Estimated by a model fitted to DFT

Task: estimate the ML-r2SCAN result for Ta migration by the vacancy mechanism in SiC (P63mc) (4H, on C's site, paired with a vacancy of C, charge -2).
Answer: diffusion barrier 4.01 eV

Q: What does ML-predicted HSE06 give for substitutional Hf on the Si sublattice paired with substitutional Re on the Si sublattice in α-quartz SiO2?
A: The binding energy of the neutral pair is 0.34 eV.

Task: estimate the ML-r2SCAN result for diffusing Pd interstitials with charge +3 in monoclinic HfO2.
Answer: migration barrier 3.51 eV

Task: estimate the surrogate HSE06 result for a nearest-neighbor pair of an In atom occupying a Zr site and a Fe_Hf substitution in Hf0.5Zr0.5O2 in hafnia's polar orthorhombic form, with Hf and Zr in alternate (001) planes.
Answer: binding energy associated with Fe_Hf(0) + In_Zr(-1) → Fe_Hf–In_Zr(-1) 0.15 eV